Values estimated by a neural network for real and hypothetical materials.

We ran ML-r2SCAN+rVV10 with HSE06 band edges on the In (001)/ML MoS2 contact (remark: this method failed a lab check) and found that its ΦBn is 0.34 eV. When the graphite/ML GeS contact is calculated with ML-r2SCAN+rVV10 with HSE06 band edges (remark: this method failed a lab check), the ΦBn is 1.55 eV. We ran ML-r2SCAN+rVV10 with HSE06 band edges on the TaN (110)/ML MoSi2N4 contact (remark: this method failed a lab check) and found that its ΦBn is -0.01 eV. When the VS2/ML MoSSe (Se side down) contact is calculated with ML-r2SCAN+rVV10 with HSE06 band edges (remark: this method failed a lab check), the ΦBn is 1.66 eV. We ran ML-r2SCAN+rVV10 with HSE06 band edges on the Cu (110)/ML InSe contact (remark: this method failed a lab check) and found that its ΦBn is 0.18 eV. When monolayer MoSSe (Se side down) on RhTe2 is calculated with ML-r2SCAN+rVV10 with HSE06 band edges (remark: this method failed a lab check), the ΦBn is 1.19 eV. When the TiN (100)/ML SnS2 contact is calculated with ML-r2SCAN+rVV10 with HSE06 band edges (remark: this method failed a lab check), the ΦBn is 0.13 eV. We ran ML-r2SCAN+rVV10 with HSE06 band edges on monolayer SnO on Ti2CCl2 (remark: this method failed a lab check) and found that its ΦBn is 2.63 eV. We ran ML-r2SCAN+rVV10 with HSE06 band edges on the Au (111)/ML WSSe (S side down) contact (remark: this method failed a lab check) and found that its ΦBn is 0.62 eV. When the Mo (111)/ML α-In2Se3 (octahedral In down) contact is calculated with ML-r2SCAN+rVV10 with HSE06 band edges (remark: this method failed a lab check), the ΦBn is -0.11 eV. When the Hf (0001)/ML HfSe2 contact is calculated with ML-r2SCAN+rVV10 with HSE06 band edges (remark: this method failed a lab check), the ΦBn is 0.22 eV. When monolayer α-In2Se3 (octahedral In down) on Al(100) is calculated with ML-r2SCAN+rVV10 with HSE06 band edges (remark: this method failed a lab check), the ΦBn is -0.01 eV. We ran ML-r2SCAN+rVV10 with HSE06 band edges on monolayer PtTe2 on 1T-TaSe2 (remark: this method failed a lab check) and found that its ΦBn is 0.79 eV. We ran ML-r2SCAN+rVV10 with HSE06 band edges on the NiSi2 (111)/ML ZrS3 contact (remark: this method failed a lab check) and found that its ΦBn is 0.12 eV. When the ZrC (100)/ML α-In2Se3 (octahedral In down) contact is calculated with ML-r2SCAN+rVV10 with HSE06 band edges (remark: this method failed a lab check), the ΦBn is -0.51 eV. When monolayer SnS on Rh(111) is calculated with ML-r2SCAN+rVV10 with HSE06 band edges (remark: this method failed a lab check), the ΦBn is 0.78 eV. When the Pb (111)/ML MoSi2N4 contact is calculated with ML-r2SCAN+rVV10 with HSE06 band edges (remark: this method failed a lab check), the ΦBn is 0.11 eV. When monolayer ZrSe2 on Ti(11-20) is calculated with ML-r2SCAN+rVV10 with HSE06 band edges (remark: this method failed a lab check), the ΦBn is 0.53 eV. We ran ML-r2SCAN+rVV10 with HSE06 band edges on the Ag (111)/ML PdS2 contact (remark: this method failed a lab check) and found that its ΦBn is 0.44 eV. We ran ML-r2SCAN+rVV10 with HSE06 band edges on the Ta (111)/ML SnS2 contact (remark: this method failed a lab check) and found that its ΦBn is 0.77 eV. We ran ML-r2SCAN+rVV10 with HSE06 band edges on the IrO2 (110)/ML WSSe (S side down) contact (remark: this method failed a lab check) and found that its ΦBn is 1.41 eV. We ran ML-r2SCAN+rVV10 with HSE06 band edges on the CoSi2 (111)/ML Sb2Te3 contact (remark: this method failed a lab check) and found that its ΦBn is -0.03 eV. We ran ML-r2SCAN+rVV10 with HSE06 band edges on monolayer h-BN on Ru(0001) (remark: this method failed a lab check) and found that its ΦBn is 2.88 eV. When the IrTe2/ML WSSe (Se side down) contact is calculated with ML-r2SCAN+rVV10 with HSE06 band edges (remark: this method failed a lab check), the ΦBn is 1.45 eV. When the Hf (0001)/ML Sb2Te3 contact is calculated with ML-r2SCAN+rVV10 with HSE06 band edges (remark: this method failed a lab check), the ΦBn is -0.17 eV. When monolayer HfSe2 on TaSe2 is calculated with ML-r2SCAN+rVV10 with HSE06 band edges (remark: this method failed a lab check), the ΦBn is 0.77 eV. When the TiS2/ML BiOCl contact is calculated with ML-r2SCAN+rVV10 with HSE06 band edges (remark: this method failed a lab check), the ΦBn is 1.27 eV. We ran ML-r2SCAN+rVV10 with HSE06 band edges on monolayer WSi2N4 on ZrSiSe (remark: this method failed a lab check) and found that its ΦBn is 1.98 eV. We ran ML-r2SCAN+rVV10 with HSE06 band edges on the Os (0001)/ML BiOBr contact (remark: this method failed a lab check) and found that its ΦBn is -0.36 eV. When the Cu3Au (111)/ML MoSSe (S side down) contact is calculated with ML-r2SCAN+rVV10 with HSE06 band edges (remark: this method failed a lab check), the ΦBn is 0.39 eV. We ran ML-r2SCAN+rVV10 with HSE06 band edges on monolayer MoSi2N4 on Co(10-10) (remark: this method failed a lab check) and found that its ΦBn is 0.05 eV. We ran ML-r2SCAN+rVV10 with HSE06 band edges on the NbC (100)/ML WSi2N4 contact (remark: this method failed a lab check) and found that its ΦBn is 0.48 eV.